compound & symmetry & theory & ε″ (interband, 1 eV) \\
\hline
MoNbGaC & P-6m2 & ML-r²SCAN & 35.4 \\
AuIn$_{2}$Se$_{4}$ & P$\bar{4}$2m & ML-r²SCAN+rVV10 & 2.78 \\
Li$_{5}$W$_{11}$ & P4/mmm & ML-r²SCAN & 34.1 \\
SrNiSi3 & I4mm & ML-r²SCAN & 31.6 \\
Nb$_{2}$AuSn & P4/mmm & ML-r²SCAN & 33.3 \\
SrLaIn$_{4}$ & F$\bar{4}$3m & ML-r²SCAN & 42.9 \\
Zn$_{2}$Rh$_{4}$GaSi & P4/mmm & ML-r²SCAN & 19.6 \\
Ni$_{2}$VGa & P4/mmm & ML-r²SCAN & 34.0 \\
AgTa$_{4}$Se$_{8}$ & R$\bar{3}$m & ML-r²SCAN & 5.7 \\
Sr2MgNi & R3m & ML-r²SCAN+rVV10 & 22.7 \\
Hf$_{2}$Cu$_{2}$Sn & P4/mbm & ML-r²SCAN & 37.3 \\
LaYGa & Pnma & ML-r²SCAN & 32.4 \\
BaV$_{4}$Sb$_{12}$ & Im$\bar{3}$ & ML-r²SCAN & 19.5 \\
W3Rh4 & P21/m & ML-r²SCAN & 55.4 \\
Ba$_{12}$AlZnCu$_{10}$ & Pmmm & ML-r²SCAN & 17.8 \\
SrWS$_{3}$ & Pm$\bar{3}$m & ML-r²SCAN & 7.2 \\